Machine-learning estimates, not calculations

- Cmcm zirconium disilicide (010) deposited on P4/nmm thorium oxytelluride (001): ML-estimated r²SCAN+rVV10 (remark: this method failed a lab check: work of separation) interfacial work of separation 1.18 J m-2
- Pnma palladium monosilicide (011) deposited on P63/mmc Nb2AlC (0001): ML-estimated r²SCAN+rVV10 interfacial work of separation 3.94 J m-2
- Fm-3m copper (100) deposited on P-421m barium trisulfide (100): ML-estimated r²SCAN+rVV10 (remark: this method failed a lab check: work of separation) interfacial work of separation 1.75 J m-2
- P6/mmm YCu5 (10-10) deposited on Fm-3m hafnium nitride (100): ML-estimated r²SCAN+rVV10 interfacial work of separation 2.58 J m-2
- rock salt-structured zirconium carbide (001) with a gold (001) overlayer: ML-estimated r²SCAN+rVV10 (remark: this method has passed no lab check, and failed one on pairs that react) interfacial work of separation 2.11 J m-2
- P-6m2 zirconium monotelluride (11-20) deposited on Fm-3m potassium bromide (100): ML-estimated r²SCAN+rVV10 (remark: this method failed a lab check: work of separation) interfacial work of separation 0.33 J m-2
- P6/mmm LaCu2 (0001) deposited on Fm-3m potassium telluride (111): ML-estimated r²SCAN+rVV10 (remark: this method failed a lab check: work of separation) interfacial work of separation 0.48 J m-2
- Fm-3m Ni(100) on P4/mmm NbIr(101): ML-estimated r²SCAN+rVV10 interfacial work of separation 5.04 J m-2
- P4/mmm Ba2Nb5O9 (001) deposited on P63/mmc PtSb (10-10): ML-estimated r²SCAN+rVV10 interfacial work of separation 1.18 J m-2
- Pm-3m PdCu3 (110) deposited on P-4m2 InGaSb2 (112) [zincblende (110)]: ML-estimated r²SCAN+rVV10 (remark: this method failed a lab check: work of separation) interfacial work of separation 2.33 J m-2
- Pbcn Mo2C(101) on P-3m1 Zr5Te6(10-10): ML-estimated r²SCAN+rVV10 interfacial work of separation 2.72 J m-2
- Fm-3m Co2MnAl(111) on I4/mmm Ba2ZnN2(110): ML-estimated r²SCAN+rVV10 (remark: this method failed a lab check: work of separation) interfacial work of separation 2.45 J m-2
- I41md tantalum phosphide (103) deposited on R-3m Bi4Se3 (0001): ML-estimated r²SCAN+rVV10 interfacial work of separation 0.72 J m-2
- Cmcm ScGe(111) on P63/mmc Zr2InN(0001): ML-estimated r²SCAN+rVV10 interfacial work of separation 2.99 J m-2
- Cmce BaSiN2 (010) deposited on P-43m copper niobium sulfide (110): ML-estimated r²SCAN+rVV10 interfacial work of separation 0.94 J m-2
- R-3m nickel chloride (0001) deposited on P-3m1 CaMg2Bi2 (0001): ML-estimated r²SCAN+rVV10 interfacial work of separation 0.27 J m-2